A machine-learned model estimated all of the following values to approximate the stated functional; they are not calculations or measurements. Some random noise has been added.

For the Be-on-Si substitution at the junction of Sc3Si5 (AlB2 type with ordered vacancies) and Si(001) (remark: an idealized interface), we find the ML-estimated r2SCAN segregation energy (negative when the best interface site is more stable than a site inside the semiconductor) to be -2.3 eV.
For reference, the ML-estimated r2SCAN energy of segregation (dopant at the optimal interface site minus dopant in the semiconductor) for the Nb_i defect at the junction of ZrSi and Si(110) (remark: an idealized interface) is -2.28 eV.
The ML-estimated r2SCAN+rVV10 data give the impurity-modified work of separation for a film of Cd(0001) on ZrO2(111) (baddeleyite structure) with Al at 1/2 monolayer coverage at the interface (remark: this method failed a lab check: a work of adhesion's change between two substrates) as 1.22 J/m2.
Entry for SiGe containing Al at a site normally held by Si and a single Pd interstitial as nearest neighbours: ML-estimated HSE06 neutral complex binding energy = about 1.2 eV.
Turning to the Sn(100)/FeB-type HfSi(210) interface with S impurities at 1.3e15 cm⁻² (remark: this method has passed no lab check, and failed one on pairs that react), the ML-estimated r2SCAN+rVV10 relaxed interfacial work of separation amounts to 1.1 J/m2.
Based on ML-estimated r2SCAN, the energy of segregation (dopant at the optimal interface site minus dopant in the semiconductor) for one Be atom in place of a host Si atom located at the Si(001)/PtGe2 boundary (remark: an idealized interface) is estimated at -1.77 eV.
Entry for P occupying one Si site in the first coordination shell of interstitial Mn in Si (Fd-3m): ML-estimated HSE06 binding energy (neutral pair relative to its separate neutral parts, positive if bound) = about 0.5 eV.
We report the ML-estimated HSE06 association energy (energy released on pairing, with all species neutral) for zinc-blende GaSb containing Ru on the Ga sublattice and the N-on-Sb substitution as nearest neighbours as 0.52 eV.
As for silicon containing Cr at an interstitial site attached to a vacancy decorated with four Bi on adjacent substitutional sites (remark: all defects neutral), the incremental interstitial binding energy with ML-estimated HSE06 comes out at 0.7 eV.
In ML-estimated HSE06, the interstitial trapping energy associated with an extra Ti atom between lattice sites held at a monovacancy with four Si substituted in its first shell in Ge (Fd-3m) (remark: all defects neutral) is 3.45 eV.
The ML-estimated HSE06 prediction for the binding energy (neutral pair relative to its separate neutral parts, positive if bound) of a defect pair in monolayer MoSe2 with the F-on-Se substitution next to Nb on the Mo sublattice is 1.85 eV.
For a system consisting of substitutional Nb on the Y site with a single F interstitial as its nearest neighbour in Y2O3 (remark: all defects neutral), the ML-estimated HSE06 defect-pair binding energy is 5.1 eV.
Next is a vacant F site and substitutional Ag on the Ca site in adjacent positions in the fluorite CaF2 lattice (remark: all defects neutral), where ML-estimated HSE06 puts the pair binding energy at 5.1 eV.
The ML-estimated HSE06 result for the binding energy (separated minus paired, all defects neutral) of a defect pair in SrTiO3 with the Mo_Ti substitutional defect next to one vanadium atom in an interstitial position is 2.86 eV.
ML-estimated HSE06 | the first-neighbour pair formed by Br occupying one C site and interstitial Cl in 4H-SiC | neutral binding energy (referenced to the two isolated neutral defects, positive if pairing is favoured) | 1.7 eV
Based on ML-estimated HSE06, the defect binding energy (pair and separate parts all uncharged, positive means bound) for the Be-on-Si substitution immediately neighbouring Re occupying one Si site in SiGe (F-43m) is estimated at 0.4 eV.
